Surrogate-model predictions.

ML-r2SCAN run on Hf3O (Cmcm) finished: imaginary part of the interband dielectric function at 1 eV = 27.3
ML-r2SCAN run on B3Ir4Mg6Ni2Sr3 (#123) finished: imaginary part of the interband dielectric function at 1 eV = 22.2
ML-r2SCAN run on B2Hf3Mg3P2Ru10 (#149) finished: imaginary part of the interband dielectric function at 1 eV = 27.2
ML-r2SCAN run on RhRu6Ta5 (#71) finished: imaginary part of the interband dielectric function at 1 eV = 32.8